amorphous Ca₀.₆Zr₀.₄O₁.₄/InGaAs₂ insulator-semiconductor interface; ML-r²SCAN with hybrid band edges (remark: a learned potential made the glass; this method failed a lab check); electron tunneling barrier: 2.68 eV
tetragonal Be₂SiC₂ (P4₂/nmc), (210)-oriented surface; ML-r²SCAN+rVV10; ionization energy: 4.20 eV
β-Al₁.₂₅In₀.₂₅Ga₀.₅O₃–β-Ga₀.₇₅Al₁.₂₅O₃ heterointerface, (2̄01) orientation, at the in-plane lattice constant of β-Al₁.₂₅In₀.₅Ga₀.₂₅O₃; an ML model of a dielectric-dependent hybrid + SOC (remark: this method failed a lab check); valence band offset E_v(β-Al₁.₂₅In₀.₂₅Ga₀.₅O₃) − E_v(β-Al₁.₂₅Ga₀.₇₅O₃): 0.14 eV
monoclinic Ti₃Hf₂Si₄ (P2₁/c); ML-r2SCAN; compression modulus: 158 GPa
triclinic C₁₃H₁₁N₃O₂ (P1̄); ML-r2SCAN (remark: without LO-TO splitting); ω_max(Γ): 3237 cm⁻¹
NaBaBO3 (P21/c); ML-r2SCAN; high-frequency dielectric constant ε_∞ (r2SCAN): 2.92
monoclinic Ta₂C₂Se (C2/c); ML-r2SCAN; shear elastic modulus: 82 GPa
monoclinic NiZnAs₂O₇ (P2₁/c); ML-r²SCAN+U; compression modulus: 105 GPa
monoclinic GaRbSe₂ (C2/m); ML-r²SCAN+rVV10; heat of formation: -1.10 eV/atom
C24H34O6 (C2); ML-r²SCAN+rVV10; estimated band gap: 3.83 eV
NbNi3 on AlGaSb2(001); ML-r2SCAN; γ_int: 0.66 J/m²
tetragonal Sn₂CaBaSb₄ (I4/mcm); ML-r2SCAN; shear elastic modulus: 17.4 GPa
Pt(001)/rock salt-structured LiCl(001); ML-r²SCAN+rVV10 with HSE06 band edges; n-type Schottky barrier: 4.53 eV
rhombohedral Fe₃Zr₂HfSi₃ (R3m), (101̄4)-oriented surface; ML-r2SCAN; work function Φ: 3.77 eV
In0.1875Al0.0625Ga0.75As/In0.75Ga0.25As on In0.1875Al0.8125P(001); ML-HSE06 + SOC (remark: this method failed a lab check); conduction band offset E_c(In₀.₇₅Ga₀.₂₅As) − E_c(In₀.₁₈₇₅Al₀.₀₆₂₅Ga₀.₇₅As): -0.43 eV
Si–Y–Al–O–N glass (33.7 at.% Si, 4.9 at.% Y, 2 at.% Al, 22.6 at.% O and 36.8 at.% N); ML-r2SCAN (remark: a learned potential made the glass); low-frequency dielectric constant: 8.9
Sb(0001)/Ca-terminated orthorhombic perovskite-structured CaTiO₃(010); ML-r²SCAN+rVV10 with HSE06 band edges; n-type Schottky barrier: 2.35 eV
monolayer WSSe (S side down) on Al(110); ML-r²SCAN+rVV10 with HSE06 band edges (remark: this method failed a lab check); n-type Schottky barrier: 0.31 eV
trigonal MnMg₂LaH₈ (P3̄m1), V_H defect; ML-r²SCAN with HSE06 band edges (remark: further charges may be stable); transition level ε(1−/0) measured from the VBM: 2.03 eV
monoclinic ordered Ga₀.₇₅Al₀.₂₅N (C2), at a temperature of 300 K; ML-r2SCAN; lattice thermal conductivity κ_pure of isotopically pure material: 126 W/(m K)
As10P10Pt7Rh7 (P-3), (2-1-11) surface; an ML model of the study of adsorption in HSE06 (starting from r²SCAN's structures); HSE06 adsorption energy of H: -0.57 eV
amorphous Bi87Mg13 oxide; ML-r2SCAN (remark: a learned potential made the glass); low-frequency dielectric constant: 23.8
tetragonal VTaAg₆Se₈ (P4̄m2); ML-r²SCAN+rVV10; shear elastic modulus: 9.2 GPa
LiSn2Ge2Mo3As3 (P21/m); ML-r²SCAN+rVV10; estimated band gap: 0.00 eV
Fm3̄m MgSe(100) on a P4/mbm Hf₃Si₂(100) substrate, lattice match 2; ML-r²SCAN+rVV10 (remark: this method failed a lab check); work of separation: 1.53 J/m²
cubic BiSr₃N (Pm3̄m), C_Bi defect, at the defect's most favorable μ limit; ML-r²SCAN+rVV10 with HSE06 band edges (remark: further charges may be stable); ΔH_f (E_F = E_VBM + E_g/2): 3.70 eV
triclinic Al₄LiKSb₂Te₄ (P1); ML-HSE06; estimated band gap: 2.07 eV
HfPd3 on AlGaSb2(110); ML-r²SCAN with HSE06 band edges (remark: this method failed a lab check); n-type Schottky barrier: 0.46 eV
Mo7SiS16 (Cm); ML-r2SCAN; ε_inf: 11.4
orthorhombic aluminum phosphide (AlP) (Imm2), (100)-oriented surface; ML-r2SCAN; specific surface energy: 1.04 J/m²
TiAlGe (Cmcm); ML-r2SCAN; ρ(300 K): 20.5 μΩ-cm
Ir(111) on ZnF2(110) (rutile structure); ML-r²SCAN+rVV10 (remark: this method failed a lab check); work of separation: 0.70 J/m²